At the ML-r2SCAN with HSE06 band edges level, a vanadium atom occupying an Al lattice site in orthorhombic Al2S3 (space group No. 44) (optimal growth conditions for forming the defect) (remark: further charges may be stable) shows a formation energy ΔEf with the Fermi level at the center of the bandgap of 0.64 eV. According to an ML model of the study of a defect (r2SCAN+rVV10, against HSE06's band edges), H in an interstitial position (H_i) in tetragonal Ag2MgGeTe4 (space group No. 121) (remark: further charges may be stable) has an E_f(defect) at EF = (EV + EC)/2 for the most favorable chemical potentials of 1.61 eV. According to ML-r2SCAN with HSE06 band edges, a F atom occupying a S lattice site (FS) in monoclinic CdCu2GeTeSe2S (space group No. 8) (optimal growth conditions for forming the defect) (remark: further charges may be stable) has a formation energy ΔEf with the Fermi level at the center of the bandgap of 1.31 eV. At the ML-r2SCAN with HSE06 band edges level, the As vacancy (VAs) in monoclinic FeAsTe (space group No. 14) (optimal growth conditions for forming the defect) (remark: further charges may be stable) shows a formation energy ΔEf with the Fermi level at the center of the bandgap of 1.86 eV. At the ML-r2SCAN with HSE06 band edges level, a N atom occupying an O lattice site (NO) in monoclinic GaNbO4 (space group No. 12) (optimal growth conditions for forming the defect) (remark: further charges may be stable) shows a formation energy ΔEf with the Fermi level at the center of the bandgap of 2.34 eV. At the ML model of the study of a defect (r2SCAN, against HSE06's band edges) level, interstitial P in SnGe2Si (space group I-42d) (remark: further charges may be stable) shows an E_f(defect) at EF = (EV + EC)/2 for the most favorable chemical potentials of 3.11 eV. At the ML model of the study of a defect (r2SCAN, against HSE06's band edges) level, a Bi atom occupying a Si lattice site (BiSi) in tetragonal Ag6SiO4(SO4) (space group No. 141) (remark: further charges may be stable) shows an E_f(defect) at EF = (EV + EC)/2 for the most favorable chemical potentials of 2.59 eV. According to ML-r2SCAN with HSE06 band edges, a Ga-on-Zn antisite defect (GaZn) in tetragonal ZnGa2Se4 (space group No. 82) (optimal growth conditions for forming the defect) (remark: further charges may be stable) has a formation energy ΔEf with the Fermi level at the center of the bandgap of -0.13 eV. At the ML-r2SCAN with HSE06 band edges level, the Cu vacancy (VCu) in monoclinic Cu2CdGeSe3S (space group No. 8) (optimal growth conditions for forming the defect) (remark: further charges may be stable) shows a formation energy ΔEf with the Fermi level at the center of the bandgap of 0.26 eV. According to ML-r2SCAN with HSE06 band edges, Se on S's site in BaRh2Ge4S6 (space group Pbca) (in the growth that favours it most) (remark: further charges may be stable) has a formation energy ΔEf with the Fermi level at the center of the bandgap of 0.05 eV. According to ML-r2SCAN with HSE06 band edges, the Cu vacancy (VCu) in orthorhombic RbCuZnS2 (space group No. 67) (optimal growth conditions for forming the defect) (remark: further charges may be stable) has a formation energy ΔEf with the Fermi level at the center of the bandgap of 0.11 eV. According to ML-r2SCAN with HSE06 band edges, a N atom occupying an O lattice site (NO) in cubic Sr2CoTaO6 (space group No. 225) (optimal growth conditions for forming the defect) (remark: further charges may be stable) has a formation energy ΔEf with the Fermi level at the center of the bandgap of 3.22 eV.